# Neural-network predictions (not simulated directly)

Q: What does ML-DFT-PBEsol give for the (101) surface of orthorhombic TaCrP [Pnma, orthorhombic]?
A: The surface energy γ is 2.6 J/m^2.